Estimates for ideal, clean interfaces

We ran ML-estimated r2SCAN+rVV10 on P6222 NbGe2(10-10) on P213 PdGa(100) and found that its ideal work of separation (W_sep) is 2.5 J m⁻².